All results below come from a machine-learned surrogate that estimates what the named method would give; none is a calculation or measurement. Some random noise has been added.

Result for Sn(100) in contact with antifluorite-type Li2O(111) across an interface containing P at 1/2 monolayer coverage (remark: not checked against measurements), ML-predicted r2SCAN level, separation energy per unit area (after relaxation, impurity kept on the side that minimizes the energy): about 0.4 J/m2.
Method: ML-predicted r2SCAN+rVV10; property: work of separation after relaxation; structure: the Pd(111)/rock salt-type TiN(110) boundary decorated with 3.4 atoms of Cr per square nanometre (remark: this method has passed no lab check, and failed one on pairs that react); value: about 3.87 J/m2.
The predicted separation energy per unit area (after relaxation, impurity kept on the side that minimizes the energy) for Tl(0001) bonded to O-ended PtCoO2(0001) (delafossite structure) with F impurities at 9.0e14 cm⁻² in between (remark: not checked against measurements), using ML-predicted r2SCAN, is 1.6 J/m².
With ML-predicted r2SCAN+rVV10, the relaxed interfacial work of separation for Cu(111) bonded to aluminium diboride-type MgB2(10-11) with an amount of Mn equivalent to 1/2 ML in between (remark: this method has passed no lab check, and failed one on pairs that react) is 3.16 J/m².
The interfacial work of separation (both surfaces relaxed, impurity retained by the one that binds it more strongly) obtained with ML-predicted r2SCAN for the interface between La(111) and W-ended tungsten carbide-type WC(0001) containing B impurities at 9.1e14 cm⁻² (remark: not checked against measurements) is 3.8 J/m².
ML-predicted r2SCAN work of adhesion (energy per area to part the interface into relaxed surfaces, leaving the impurity where the energy is lower) for Cd(0001) on V-ended VB2(0001) (aluminium diboride structure) with Ti at a coverage of 0.57 ML between them (remark: not checked against measurements): about 2.88 J/m².
Note that the ML-predicted r2SCAN+rVV10 work of separation for Ni(001)/β-gallia-type Ga2O3(010) with 11.6 atoms/nm² of O between film and substrate (remark: this method failed a lab check: a work of adhesion's change between two substrates) is 1.7 J/m².
